Estimated by a model fitted to DFT

the IrO2(101)/β-Co(110) interface was studied in surrogate r2SCAN+rVV10, where its separation work equals 3.2 J/m2. Within surrogate r2SCAN+rVV10, P213 PtAl(111) on R-3m RbDyO2(0001) (remark: this method failed a lab check: work of separation) is found to have a separation work of 0.63 J/m2.